Machine-learning estimates, not calculations

{"compound": "Im-3m Na(100) on R-3m MoB2(01-12)", "method": "ML-r²SCAN+rVV10", "work of separation W_sep [J/m2]": 1.6}
{"compound": "P-421c Pd4S(110) on R-3m LiCoO2(0001)", "method": "ML-r²SCAN+rVV10", "remark": "this method failed a lab check: work of separation", "work of separation W_sep [J/m2]": 1.3}
{"compound": "P4/mmm PdHg(101) on R-3 CaPdF6(11-20)", "method": "ML-r²SCAN+rVV10", "remark": "this method failed a lab check: work of separation", "work of separation W_sep [J/m2]": 1}
{"compound": "film of Fm-3m Co(100) on I4_1/amd BaCu2O2(112)", "method": "ML-r²SCAN+rVV10", "remark": "this method failed a lab check: work of separation", "work of separation W_sep [J/m2]": 1.9}
{"compound": "K(110) coating on Al-terminated Nb2AlC(0001)", "method": "ML-r²SCAN+rVV10", "remark": "this method has passed no lab check, and failed one on pairs that react", "work of separation W_sep [J/m2]": 0.9}
{"compound": "Au(111) coating on B-terminated ScB2(0001)", "method": "ML-r²SCAN+rVV10", "remark": "this method has passed no lab check, and failed one on pairs that react", "work of separation W_sep [J/m2]": 2.7}
{"compound": "film of Cmcm ScSi(111) on P-3m1 PtSe2(0001)", "method": "ML-r²SCAN+rVV10", "work of separation W_sep [J/m2]": 1}
{"compound": "Pm-3m YbHg(111) on Cmcm Zr3AlN(010)", "method": "ML-r²SCAN+rVV10", "work of separation W_sep [J/m2]": 2.6}
{"compound": "film of P2_13 RhSi(110) on Pm-3m AuZn(110)", "method": "ML-r²SCAN+rVV10", "work of separation W_sep [J/m2]": 2.4}
{"compound": "film of P4/mmm K2PdCl4(111) on P-3m1 CaMg2Sb2(0001)", "method": "ML-r²SCAN+rVV10", "work of separation W_sep [J/m2]": 0.5}
{"compound": "film of C2/m Sr2Ru3O10(10-1) on Fm-3m Co2MnSi(110)", "method": "ML-r²SCAN+rVV10", "work of separation W_sep [J/m2]": 3.1}
{"compound": "film of I4_1/amd Sn(110) on Pnma SrZnO2(001)", "method": "ML-r²SCAN+rVV10", "remark": "this method failed a lab check: work of separation", "work of separation W_sep [J/m2]": 1}
{"compound": "I4/mcm Cr5B3(001) on Fm-3m Co2MnAl(100)", "method": "ML-r²SCAN+rVV10", "work of separation W_sep [J/m2]": 6.3}
{"compound": "film of Pbcn Mo2C(101) on Fm-3m Ac(111)", "method": "ML-r²SCAN+rVV10", "work of separation W_sep [J/m2]": 3}
{"compound": "film of P6/mmm CoSn(0001) on P4/mmm NbRu(101)", "method": "ML-r²SCAN+rVV10", "work of separation W_sep [J/m2]": 4.7}
{"compound": "film of Pmmn Ag3Sn(100) on P4_2/mmc PtS(110)", "method": "ML-r²SCAN+rVV10", "remark": "this method failed a lab check: work of separation", "work of separation W_sep [J/m2]": 1.6}